Estimated by a model fitted to DFT

| Formula | Functional | Remark | Result |
|---|---|---|---|
| Cu3Al(100) (Pmmn)/TiS2(0001) (P-3m1) | surrogate r²SCAN+rVV10 | this method failed a lab check: work of separation | separation work 1.15 J/m² |
| Cd(0001) on YAlO3(010) (orthorhombic perovskite structure) | surrogate r²SCAN+rVV10 | this method failed a lab check: a work of adhesion's change between two substrates | ideal work of separation (W_sep) 1.21 J/m² |
| Si(111) (Fd-3m)/CaSO4(001) (Cmcm) | surrogate r²SCAN+rVV10 | - | separation work 0.67 J/m² |
| Pm-3m CoAl(100) on P-43m Cu3VSe4(100) | surrogate r²SCAN+rVV10 | this method failed a lab check: work of separation | separation work 2.8 J/m² |
| Ag(111) (Fm-3m)/TiCoSb(100) (F-43m) | surrogate r²SCAN+rVV10 | this method failed a lab check: work of separation | separation work 1.84 J/m² |
| SnO(001) (P4/nmm)/AlInAs2(001) (P-4m2) [zincblende (100)] | surrogate r²SCAN+rVV10 | - | separation work 0.3 J/m² |
| LaPt2(111) (Fd-3m)/Be2C(111) (Fm-3m) | surrogate r²SCAN+rVV10 | this method failed a lab check: work of separation | separation work 2.01 J/m² |
| I41md NbAs(001) on Cmcm V2B3(010) | surrogate r²SCAN+rVV10 | - | separation work 4.57 J/m² |
| Pm-3m ZrRu(100) on Fm-3m Al(110) | surrogate r²SCAN+rVV10 | - | separation work 4.66 J/m² |
| PtSn2(111) (Fm-3m)/Th2N2Te(103) (I4/mmm) | surrogate r²SCAN+rVV10 | this method failed a lab check: work of separation | separation work 0.88 J/m² |
| Fm-3m LaBi(100) on Pm-3m TiIr3(100) | surrogate r²SCAN+rVV10 | - | separation work 2.76 J/m² |
| Ni3P(110) (I-4)/KTbS2(10-14) (R-3m) | surrogate r²SCAN+rVV10 | this method failed a lab check: work of separation | separation work 1.09 J/m² |
| TiS3(10-1) (P2_1/m)/LaCuOSe(101) (P4/nmm) | surrogate r²SCAN+rVV10 | - | separation work 0.8 J/m² |
| Ga2O3(100) (C2/m)/BiO2(11-1) (C2/c) | surrogate r²SCAN+rVV10 | - | separation work 0.59 J/m² |
| BiOCl(001) (P4/nmm)/RbBr(100) (Fm-3m) | surrogate r²SCAN+rVV10 | - | separation work 0.17 J/m² |
| Cmce Ga(111) on Pnnm RuAs2(001) | surrogate r²SCAN+rVV10 | this method failed a lab check: work of separation | separation work 2.11 J/m² |
| PtTe(0001) (R-3m)/SrTe(100) (Fm-3m) | surrogate r²SCAN+rVV10 | this method failed a lab check: work of separation | separation work 0.46 J/m² |
| Y-terminated aluminium diboride-structured YB2(0001)/Tl(0001) interface | surrogate r²SCAN+rVV10 | this method has passed no lab check, and failed one on pairs that react | ideal work of separation (W_sep) 1.6 J/m² |
| V6Si5(011) (Ibam)/HfW2(110) (Fd-3m) | surrogate r²SCAN+rVV10 | - | separation work 4.82 J/m² |
| SmRh(111) (Pm-3m)/GaPO4(0001) (P3_121) | surrogate r²SCAN+rVV10 | this method failed a lab check: work of separation | separation work 3.25 J/m² |
| Re(10-10) (P6_3/mmc)/Ta3B2(111) (P4/mbm) | surrogate r²SCAN+rVV10 | - | separation work 5.98 J/m² |
| TmAu(110) (Pm-3m)/PtAl(100) (P2_13) | surrogate r²SCAN+rVV10 | - | separation work 2.85 J/m² |
| P63mc CdSe(11-20) on I-42d CaGeN2(110) | surrogate r²SCAN+rVV10 | - | separation work 0.92 J/m² |
| CsICl2(10-11) (R-3m)/ScPtSb(110) (F-43m) | surrogate r²SCAN+rVV10 | - | separation work 1.72 J/m² |